Estimates for ideal, clean interfaces

tetragonal NbAs(001) on a cubic VH2(111) substrate was studied in ML-estimated r2SCAN+rVV10, where its work of separation equals 3.1 J/m².
Within ML-estimated r2SCAN+rVV10, a Pb(111)/fluorite-type SrF2(111) stack (remark: this method failed a lab check: a work of adhesion's change between two substrates) is found to have a work of separation of 0.25 J/m².
cubic Pd(111) on a rhombohedral HgIn(10-14) substrate was studied in ML-estimated r2SCAN+rVV10, where its work of separation equals 2.82 J/m².
orthorhombic PtSi(011) on an orthorhombic Cu3Sn(100) substrate was studied in ML-estimated r2SCAN+rVV10, where its work of separation equals 2.14 J/m².
Within ML-estimated r2SCAN+rVV10, tetragonal Mo2N(001) on a hexagonal Be(10-11) substrate is found to have a work of separation of 3.29 J/m².
cubic TbHg(110) on an orthorhombic TiSi(001) substrate was studied in ML-estimated r2SCAN+rVV10, where its work of separation equals 2.3 J/m².
Within ML-estimated r2SCAN+rVV10, cubic Nb3Al2C(100) on a HfO2(100) (Pca2_1) substrate (remark: this method failed a lab check: work of separation) is found to have a work of separation of 2.14 J/m².
Within ML-estimated r2SCAN+rVV10, cubic La(111) on an orthorhombic ZrGe2(001) substrate is found to have a work of separation of 2.48 J/m².
Pmmn Cu3Al(021) on Fm-3m Ag(110) was studied in ML-estimated r2SCAN+rVV10, where its work of separation equals 2.67 J/m².
Within ML-estimated r2SCAN+rVV10, cubic Cu(100) on an orthorhombic CaSnO3(010) substrate (remark: this method failed a lab check: work of separation) is found to have a work of separation of 1.77 J/m².
Within ML-estimated r2SCAN+rVV10, cubic MgPd(111) on a hexagonal ThIr5(0001) substrate is found to have a work of separation of 3.7 J/m².
Within ML-estimated r2SCAN+rVV10, cubic Ca3SnO(110) on a tetragonal CaWO4(112) substrate is found to have a work of separation of 0.79 J/m².
a Cu(111)/ilmenite-type ZnTiO3(10−14) stack was studied in ML-estimated r2SCAN+rVV10 (remark: this method failed a lab check: a work of adhesion's change between two substrates), where its work of separation equals 1.06 J/m².
Within ML-estimated r2SCAN+rVV10, Fm-3m Pd(100) on I4/mmm Rb2CaH4(001) (remark: this method failed a lab check: work of separation) is found to have a work of separation of 1.28 J/m².
cubic MgAu(111) on an orthorhombic BaSiO3(001) substrate was studied in ML-estimated r2SCAN+rVV10 (remark: this method failed a lab check: work of separation), where its work of separation equals 0.81 J/m².
Within ML-estimated r2SCAN+rVV10, tetragonal Hf5Te4(110) on a tetragonal NbRu(110) substrate is found to have a work of separation of 2.29 J/m².
rhombohedral LaAlO3(0001) on an orthorhombic RuAs2(010) substrate was studied in ML-estimated r2SCAN+rVV10, where its work of separation equals 1 J/m².
orthorhombic TaNi3(010) on a tetragonal NbPd3(001) substrate was studied in ML-estimated r2SCAN+rVV10, where its work of separation equals 4.87 J/m².
monoclinic NbAs2(001) on a hexagonal ScB2(10-11) substrate was studied in ML-estimated r2SCAN+rVV10, where its work of separation equals 3.05 J/m².
Within ML-estimated r2SCAN+rVV10, cubic Ni(100) on a tetragonal Sr3Ti2O7(001) substrate (remark: this method failed a lab check: work of separation) is found to have a work of separation of 0.94 J/m².
Within ML-estimated r2SCAN+rVV10, cubic Ti3InN(110) on a tetragonal NdOCl(001) substrate (remark: this method failed a lab check: work of separation) is found to have a work of separation of 1.19 J/m².
Within ML-estimated r2SCAN+rVV10, hexagonal Sr(10-11) on a hexagonal TiSe(10-10) substrate is found to have a work of separation of 1.14 J/m².
Within ML-estimated r2SCAN+rVV10, a Ta(110)/fluorite-type ThO2(111) stack (remark: this method failed a lab check: a work of adhesion's change between two substrates) is found to have a work of separation of 1.54 J/m².
Within ML-estimated r2SCAN+rVV10, cubic Al(111) on a hexagonal LaZn5(0001) substrate is found to have a work of separation of 2.3 J/m².
cubic Na(100) on a tetragonal PbBrF(001) substrate was studied in ML-estimated r2SCAN+rVV10 (remark: this method failed a lab check: work of separation), where its work of separation equals 0.33 J/m².
Pnnm CaBr2(110) on R-3 La4Ti3O12(0001) was studied in ML-estimated r2SCAN+rVV10, where its work of separation equals 0.32 J/m².
hexagonal Tm(10-11) on a TiO2(110) (P4_2/mnm) substrate was studied in ML-estimated r2SCAN+rVV10 (remark: this method failed a lab check: work of separation), where its work of separation equals 3.61 J/m².
Within ML-estimated r2SCAN+rVV10, cubic ScRh3(110) on an orthorhombic BaCO3(001) substrate (remark: this method failed a lab check: work of separation) is found to have a work of separation of 1.26 J/m².
orthorhombic Sr2Nb2O7(010) on a cubic Ge(100) substrate was studied in ML-estimated r2SCAN+rVV10, where its work of separation equals 0.41 J/m².
a Hf(0001)/Si-terminated X1 oxyorthosilicate-type La2SiO5(010) stack was studied in ML-estimated r2SCAN+rVV10 (remark: this method failed a lab check: a work of adhesion's change between two substrates), where its work of separation equals 1.66 J/m².
tetragonal Pt2Si(100) on a rhombohedral Ti5Al2C3(0001) substrate was studied in ML-estimated r2SCAN+rVV10, where its work of separation equals 4.5 J/m².
hexagonal Sc5Si3(0001) on a trigonal CaZn2P2(0001) substrate was studied in ML-estimated r2SCAN+rVV10 (remark: this method failed a lab check: work of separation), where its work of separation equals 1.98 J/m².